Machine-learning estimates for materials that may not exist:

According to ML-r2SCAN, a Sr<sub>4</sub>ZrO<sub>6</sub>(11-23) slab in No. 167 has an ionization energy of 3.9 eV.